ML estimates for materials that may not exist:

- Sr2ZrSb4S10 (P42/mbc), Sr on Sb's site, in the growth that favours it most: ML-r²SCAN+rVV10 with HSE06 band edges (remark: further charges may be stable) formation energy (E_F = E_g/2) 0.5 eV
- cesium bismuth bromide perovskite, indium dopant on a bismuth site, under the most favorable growth conditions for the defect: ML-r²SCAN+rVV10 with HSE06 band edges (remark: further charges may be stable) formation energy (E_F = E_g/2) 0.2 eV
- Sn2SrO3 (#54), oxygen vacancy, under the most favorable growth conditions for the defect: ML-r²SCAN with HSE06 band edges (remark: further charges may be stable) formation energy (E_F = E_g/2) 1.2 eV
- Zn2TeSe (#122), lithium dopant on a zinc site, under the most favorable growth conditions for the defect: ML-r²SCAN+rVV10 with HSE06 band edges (remark: further charges may be stable) formation energy (E_F = E_g/2) 0.0 eV
- Mg2GeS4 (#74), germanium vacancy, under the most favorable growth conditions for the defect: ML-r²SCAN+rVV10 with HSE06 band edges (remark: further charges may be stable) formation energy (E_F = E_g/2) 2.4 eV
- manganese disulfide (#164), hydrogen interstitial: an ML model of the study of a defect (r²SCAN, against HSE06's band edges) (remark: further charges may be stable) defect formation energy E_f (E_F at midgap, most favorable chemical potentials) 0.9 eV
- orthorhombic silver thiogallate, magnesium dopant on a gallium site: an ML model of the study of a defect (r²SCAN+rVV10, against HSE06's band edges) (remark: further charges may be stable) defect formation energy E_f (E_F at midgap, most favorable chemical potentials) 0.3 eV
- As2Te3 (R-3m), interstitial H: an ML model of the study of a defect (r²SCAN+rVV10, against HSE06's band edges) (remark: further charges may be stable) defect formation energy E_f (E_F at midgap, most favorable chemical potentials) 1.5 eV
- aluminium arsenate (#13), hydrogen interstitial: an ML model of the study of a defect (r²SCAN, against HSE06's band edges) (remark: further charges may be stable) defect formation energy E_f (E_F at midgap, most favorable chemical potentials) 0.5 eV
- MgKAs (#216), hydrogen interstitial: an ML model of the study of a defect (r²SCAN, against HSE06's band edges) (remark: further charges may be stable) defect formation energy E_f (E_F at midgap, most favorable chemical potentials) 1.4 eV
- AlGa7P8 (#216), aluminum vacancy, under the most favorable growth conditions for the defect: ML-r²SCAN+rVV10 with HSE06 band edges (remark: further charges may be stable) formation energy (E_F = E_g/2) 3.1 eV
- GaF3 (R-3c), Mg on Ga's site, in the growth that favours it most: ML-r²SCAN with HSE06 band edges (remark: further charges may be stable) formation energy (E_F = E_g/2) 0.0 eV
- KMgF3 (Pm-3m), Li on Mg's site, in the growth that favours it most: ML-r²SCAN with HSE06 band edges (remark: further charges may be stable) formation energy (E_F = E_g/2) -1.7 eV
- PbCs2O2 (#2), europium dopant on a lead site: an ML model of the study of a defect (r²SCAN+rVV10, against HSE06's band edges) (remark: further charges may be stable) defect formation energy E_f (E_F at midgap, most favorable chemical potentials) 0.9 eV
- Bi2CaS4 (#44), hydrogen interstitial, under the most favorable growth conditions for the defect: ML-r²SCAN with HSE06 band edges (remark: further charges may be stable) formation energy (E_F = E_g/2) 0.7 eV
- calcium metagermanate (#2), hydrogen interstitial, under the most favorable growth conditions for the defect: ML-r²SCAN with HSE06 band edges (remark: further charges may be stable) formation energy (E_F = E_g/2) 0.3 eV
- SrWO4 (P21/c), O vacancy, in the growth that favours it most: ML-r²SCAN with HSE06 band edges (remark: further charges may be stable) formation energy (E_F = E_g/2) -0.3 eV
- HgDy2S4 (#62), boron dopant on a mercury site, under the most favorable growth conditions for the defect: ML-r²SCAN with HSE06 band edges (remark: further charges may be stable) formation energy (E_F = E_g/2) 0.7 eV
- Zr3NdF15 (#160), fluorine vacancy, under the most favorable growth conditions for the defect: ML-r²SCAN with HSE06 band edges (remark: further charges may be stable) formation energy (E_F = E_g/2) -2.1 eV
- SnBa2SiAs4 (#15), zinc interstitial: an ML model of the study of a defect (r²SCAN, against HSE06's band edges) (remark: further charges may be stable) defect formation energy E_f (E_F at midgap, most favorable chemical potentials) 1.7 eV
- Ga2CaSiO6 (#15), iron dopant on a calcium site: an ML model of the study of a defect (r²SCAN+rVV10, against HSE06's band edges, with one trapped carrier's self-interaction removed) (remark: further charges may be stable) defect formation energy E_f (E_F at midgap, most favorable chemical potentials) 0.6 eV
- Al2Ag2Te3S (#5), nitrogen dopant on a tellurium site, under the most favorable growth conditions for the defect: ML-r²SCAN+rVV10 with HSE06 band edges (remark: further charges may be stable) formation energy (E_F = E_g/2) 2.5 eV
- GaYCO (#186), carbon-on-oxygen antisite defect, under the most favorable growth conditions for the defect: ML-r²SCAN with HSE06 band edges (remark: further charges may be stable) formation energy (E_F = E_g/2) 3.2 eV
- In6Ba4O13 (#45), hydrogen interstitial: an ML model of the study of a defect (r²SCAN, against HSE06's band edges) (remark: further charges may be stable) defect formation energy E_f (E_F at midgap, most favorable chemical potentials) 0.0 eV